Estimates for ideal, clean interfaces

YAlO3 (010)/Sc (0001) interface; estimated r2SCAN+rVV10 (remark: this method failed a lab check: a work of adhesion's change between two substrates); work of separation: 3.56 J/m²
tetragonal NbP (103) on tetragonal Ti2N (111); estimated r2SCAN+rVV10; work of separation: 3.68 J/m²